Estimates, from a fitted model

# ML-estimated band gap E_g [eV]; ML-estimated highest phonon frequency [cm⁻¹]
CsY2Ag3Se5 (Cmcm) = 1.87, 213
Mn0.57Zn0.43GeN2 = 2.60, 788
NaNiPO4 = 4.58, 1118
CuCrSe4 = 0.52, 294
RbAs0.4Sb0.6GeSe4 = 1.70, 319
PrSc0.25Y0.75O3 = 5.19, 640
Rb6Ni3Pt2S8 = 1.21, 422
P0.2Si0.8 = 1.02, 544
Cs1.6K0.4ReCl6 = 2.16, 357
CsTaSe2O7 = 4.50, 936
Ca3Bi0.4Sb1.6Te6 = 0.69, 199
AgInSnSe4 = 1.24, 233
NbCdNO2 = 2.32, 781
GeSb0.05C0.95 = 2.06, 806
MnN2 = 1.89, 1319
SnBiN2Cl = 1.61, 627
Sr3Se4 = 1.89, 201
RbZn4As3O12 = 4.05, 958
ZrTeO = 1.23, 541
Ca2Na0.32Cs0.68IO6 = 3.84, 766
Sr2V2ZnO8 (P21/c, No. 14) = 3.27, 923
Nd2FeCrO6 = 1.88, 686
Ba0.98Sr0.02ZnV2O7 (P21/c, No. 14) = 2.80, 969
La0.98Mn0.02NbO4 (C2/c, No. 15) = 4.15, 812